Estimated by a model fitted to DFT

monoclinic HfO2 (space group P21/c), N on O's site next to interstitial Ni by ML-estimated HSE06 (remark: shallow levels aren't counted) → transition level above valence band (0/-1) 3.62 eV